{"formula": "SbP in bilayer form", "xc": "ML-r²SCAN+rVV10", "remark": "this method failed a lab check", "interfacial work of separation [J/m²]": 0.38}
{"formula": "VPSe4 in bilayer form", "xc": "ML-r²SCAN+rVV10", "remark": "this method failed a lab check", "interfacial work of separation [J/m²]": 0.27}
{"formula": "NiSeO3 in bilayer form", "xc": "ML-r²SCAN+rVV10", "remark": "this method failed a lab check", "interfacial work of separation [J/m²]": 0.34}
{"formula": "Na2Hf(OH)6 in bilayer form", "xc": "ML-r²SCAN+rVV10", "remark": "this method failed a lab check", "interfacial work of separation [J/m²]": 0.46}
{"formula": "Mn2SbTe2 in bilayer form", "xc": "ML-r²SCAN+rVV10", "remark": "this method failed a lab check", "interfacial work of separation [J/m²]": 0.44}
{"formula": "bilayer LaSe3", "xc": "ML-r²SCAN+rVV10", "remark": "this method failed a lab check", "interfacial work of separation [J/m²]": 0.34}
{"formula": "bilayer SnBi2Te4", "xc": "ML-r²SCAN+rVV10", "remark": "this method failed a lab check", "interfacial work of separation [J/m²]": 0.31}
{"formula": "LiAuI4 in bilayer form", "xc": "ML-r²SCAN+rVV10", "remark": "this method failed a lab check", "interfacial work of separation [J/m²]": 0.25}
{"formula": "NbFeS4 in bilayer form", "xc": "ML-r²SCAN+rVV10", "remark": "this method failed a lab check", "interfacial work of separation [J/m²]": 0.35}
{"formula": "CrCuP2S6 in bilayer form", "xc": "ML-r²SCAN+rVV10", "remark": "this method failed a lab check", "interfacial work of separation [J/m²]": 0.27}
{"formula": "VRhTe4 in bilayer form", "xc": "ML-r²SCAN+rVV10", "remark": "this method failed a lab check", "interfacial work of separation [J/m²]": 0.42}
{"formula": "bilayer FeCl2", "xc": "ML-r²SCAN+rVV10", "remark": "this method failed a lab check", "interfacial work of separation [J/m²]": 0.21}